ML-r2SCAN+rVV10 with HSE06 band edges predicts that a hexagonal NbN(10-10)/Si₂CN₄(100) stack (remark: this method failed a lab check) has an n-type SBH of 3.92 eV. ML-r2SCAN+rVV10 predicts that Mg₂SiO₄(100) covered by TiN(100) (remark: this method failed a lab check) has a work per unit area to separate the interface into two free surfaces of 1.07 J/m².